Machine-learning estimates, not calculations

the hexagonal Mg(10-10)/hexagonal TaB2(10-12) interface was studied in ML-predicted r2SCAN+rVV10, where its work of separation equals 2.28 J/m².